{"compound": "monolayer ZrNCl/Td-WTe2", "method": "ML-r2SCAN+rVV10 with HSE06 band edges", "remark": "this method failed a lab check", "electron barrier [eV]": 0.21}
{"compound": "monolayer h-BN/Sn(100)", "method": "ML-r2SCAN+rVV10 with HSE06 band edges", "remark": "this method failed a lab check", "electron barrier [eV]": 2.83}
{"compound": "monolayer PtS2/Ga(010)", "method": "ML-r2SCAN+rVV10 with HSE06 band edges", "remark": "this method failed a lab check", "electron barrier [eV]": 0.99}
{"compound": "monolayer arsenene/Ta(111)", "method": "ML-r2SCAN+rVV10 with HSE06 band edges", "remark": "this method failed a lab check", "electron barrier [eV]": 1.31}
{"compound": "monolayer WSi2N4/PtTe2", "method": "ML-r2SCAN+rVV10 with HSE06 band edges", "remark": "this method failed a lab check", "electron barrier [eV]": 1.36}
{"compound": "monolayer HfS2/HfSiS", "method": "ML-r2SCAN+rVV10 with HSE06 band edges", "remark": "this method failed a lab check", "electron barrier [eV]": 0.25}
{"compound": "monolayer MoS2/W(111)", "method": "ML-r2SCAN+rVV10 with HSE06 band edges", "remark": "this method failed a lab check", "electron barrier [eV]": 0.72}
{"compound": "monolayer PtTe2/As(0001)", "method": "ML-r2SCAN+rVV10 with HSE06 band edges", "remark": "this method failed a lab check", "electron barrier [eV]": 0.44}
{"compound": "monolayer α-In2Se3 (tetrahedral In down)/TaN(110)", "method": "ML-r2SCAN+rVV10 with HSE06 band edges", "remark": "this method failed a lab check", "electron barrier [eV]": 0.47}
{"compound": "monolayer WSe2/VTe2", "method": "ML-r2SCAN+rVV10 with HSE06 band edges", "remark": "this method failed a lab check", "electron barrier [eV]": 1.30}
{"compound": "monolayer PdSe2/Ir(100)", "method": "ML-r2SCAN+rVV10 with HSE06 band edges", "remark": "this method failed a lab check", "electron barrier [eV]": 1.02}
{"compound": "monolayer SnS2/Nb(110)", "method": "ML-r2SCAN+rVV10 with HSE06 band edges", "remark": "this method failed a lab check", "electron barrier [eV]": 1.06}
{"compound": "monolayer MoSi2N4 on Nb2CS2", "method": "ML-r2SCAN+rVV10 with HSE06 band edges", "remark": "this method failed a lab check", "electron barrier [eV]": 1.90}
{"compound": "monolayer BiOI/Ga(010)", "method": "ML-r2SCAN+rVV10 with HSE06 band edges", "remark": "this method failed a lab check", "electron barrier [eV]": -0.36}
{"compound": "monolayer HfSe2/Ti(11-20)", "method": "ML-r2SCAN+rVV10 with HSE06 band edges", "remark": "this method failed a lab check", "electron barrier [eV]": 0.40}
{"compound": "monolayer SnS on ZrC(100)", "method": "ML-r2SCAN+rVV10 with HSE06 band edges", "remark": "this method failed a lab check", "electron barrier [eV]": 1.19}
{"compound": "monolayer h-BN/As(0001)", "method": "ML-r2SCAN+rVV10 with HSE06 band edges", "remark": "this method failed a lab check", "electron barrier [eV]": 3.28}
{"compound": "monolayer BiOI/In(001)", "method": "ML-r2SCAN+rVV10 with HSE06 band edges", "remark": "this method failed a lab check", "electron barrier [eV]": -0.42}
{"compound": "monolayer ZrS2/Au(110)", "method": "ML-r2SCAN+rVV10 with HSE06 band edges", "remark": "this method failed a lab check", "electron barrier [eV]": 0.33}
{"compound": "monolayer GeSe/NbN(100)", "method": "ML-r2SCAN+rVV10 with HSE06 band edges", "remark": "this method failed a lab check", "electron barrier [eV]": 0.46}
{"compound": "monolayer ZrS2 on Y(0001)", "method": "ML-r2SCAN+rVV10 with HSE06 band edges", "remark": "this method failed a lab check", "electron barrier [eV]": 0.44}
{"compound": "monolayer arsenene/Y(0001)", "method": "ML-r2SCAN+rVV10 with HSE06 band edges", "remark": "this method failed a lab check", "electron barrier [eV]": 1.11}
{"compound": "monolayer SnSe on NbSe2", "method": "ML-r2SCAN+rVV10 with HSE06 band edges", "remark": "this method failed a lab check", "electron barrier [eV]": 1.55}
{"compound": "monolayer GeSe/Rh(111)", "method": "ML-r2SCAN+rVV10 with HSE06 band edges", "remark": "this method failed a lab check", "electron barrier [eV]": 0.79}